{"formula": "WIr₈Tl", "sg": "Cmmm, no. 65", "xc": "ML-r2SCAN meta-GGA", "real part of the dielectric function at 633 nm": -4}
{"formula": "Mn₉Be₆Nb₁₀Al₁₂", "sg": "P4₁22, no. 91", "xc": "ML-r2SCAN meta-GGA", "real part of the dielectric function at 633 nm": 3}
{"formula": "Sr6SiSb2", "sg": "C2/m", "xc": "ML-r2SCAN meta-GGA", "real part of the dielectric function at 633 nm": 7}
{"formula": "CaCo₂Zn₃", "sg": "P2/c, no. 13", "xc": "ML-r2SCAN meta-GGA", "real part of the dielectric function at 633 nm": -4}
{"formula": "Ga3Pb", "sg": "I4/mmm", "xc": "ML-r2SCAN meta-GGA", "real part of the dielectric function at 633 nm": -38}
{"formula": "ScTi9VAg3S21", "sg": "P63/mmc", "xc": "ML-r2SCAN meta-GGA", "real part of the dielectric function at 633 nm": 7}
{"formula": "Na3Mg4Mn6In2", "sg": "P3", "xc": "ML-r2SCAN meta-GGA", "real part of the dielectric function at 633 nm": -5}
{"formula": "SrRhBi₃", "sg": "Pmn2₁, no. 31", "xc": "ML-r²SCAN+rVV10", "real part of the dielectric function at 633 nm": 0}
{"formula": "ScTi₃B₂", "sg": "P3̄m1, no. 164", "xc": "ML-r2SCAN meta-GGA", "real part of the dielectric function at 633 nm": 5}
{"formula": "Zr₂IrZn₃Al₄", "sg": "P4̄m2, no. 115", "xc": "ML-r2SCAN meta-GGA", "real part of the dielectric function at 633 nm": 1}
{"formula": "HfTaMo", "sg": "I4mm, no. 107", "xc": "ML-r2SCAN meta-GGA", "real part of the dielectric function at 633 nm": 5}
{"formula": "Ga2Al2Ge", "sg": "P4/mbm", "xc": "ML-r2SCAN meta-GGA", "real part of the dielectric function at 633 nm": -49}
{"formula": "Zr₅Zn₃Ni₁₀Au₂", "sg": "P4mm, no. 99", "xc": "ML-r2SCAN meta-GGA", "real part of the dielectric function at 633 nm": 3}
{"formula": "Sr5In4Ir", "sg": "Amm2", "xc": "ML-r2SCAN meta-GGA", "real part of the dielectric function at 633 nm": -3}
{"formula": "LaCo₅P₃", "sg": "Cmcm, no. 63", "xc": "ML-r2SCAN meta-GGA", "real part of the dielectric function at 633 nm": 1}
{"formula": "LiTi₅Ga₈CuNi₃", "sg": "Pmmm, no. 47", "xc": "ML-r2SCAN meta-GGA", "real part of the dielectric function at 633 nm": 2}
{"formula": "Zn2Ni2Pt", "sg": "Immm", "xc": "ML-r2SCAN meta-GGA", "real part of the dielectric function at 633 nm": -8}
{"formula": "CuIn₄", "sg": "P4/mmm, no. 123", "xc": "ML-r2SCAN meta-GGA", "real part of the dielectric function at 633 nm": -32}
{"formula": "Ca₃In₂Ga₂", "sg": "C2/m, no. 12", "xc": "ML-r2SCAN meta-GGA", "real part of the dielectric function at 633 nm": -4}
{"formula": "BaYPd₂P₂", "sg": "P3̄m1, no. 164", "xc": "ML-r2SCAN meta-GGA", "real part of the dielectric function at 633 nm": 2}
{"formula": "La₁₂InSi₅", "sg": "Immm, no. 71", "xc": "ML-r2SCAN meta-GGA", "real part of the dielectric function at 633 nm": -2}
{"formula": "ZrMnSn", "sg": "Pnma, no. 62", "xc": "ML-r2SCAN meta-GGA", "real part of the dielectric function at 633 nm": 3}
{"formula": "Ca₆Ir₅", "sg": "Immm, no. 71", "xc": "ML-r2SCAN meta-GGA", "real part of the dielectric function at 633 nm": -2}
{"formula": "SrAu₆Ag₃", "sg": "P1, no. 1", "xc": "ML-r2SCAN meta-GGA", "real part of the dielectric function at 633 nm": -13}
{"formula": "Lu12Zn2MoPd3Ru6", "sg": "R-3m", "xc": "ML-r2SCAN meta-GGA", "real part of the dielectric function at 633 nm": -4}
{"formula": "TaZnNi2Sn", "sg": "P4mm", "xc": "ML-r2SCAN meta-GGA", "real part of the dielectric function at 633 nm": 4}
{"formula": "Ca₂Cu₃", "sg": "Cmcm, no. 63", "xc": "ML-r2SCAN meta-GGA", "real part of the dielectric function at 633 nm": -9}
{"formula": "V₃MoCd₂", "sg": "P4/mmm, no. 123", "xc": "ML-r2SCAN meta-GGA", "real part of the dielectric function at 633 nm": 4}
{"formula": "Y₆Cr₂CoNi₂Rh₂", "sg": "C2, no. 5", "xc": "ML-r2SCAN meta-GGA", "real part of the dielectric function at 633 nm": 0}
{"formula": "Zr2Ir5Ga", "sg": "Pbam", "xc": "ML-r2SCAN meta-GGA", "real part of the dielectric function at 633 nm": 17}
{"formula": "Sc₃AlC", "sg": "Pm3̄m, no. 221", "xc": "ML-r2SCAN meta-GGA", "real part of the dielectric function at 633 nm": 14}
{"formula": "BiSi₂Al", "sg": "Pmmm, no. 47", "xc": "ML-r2SCAN meta-GGA", "real part of the dielectric function at 633 nm": 12}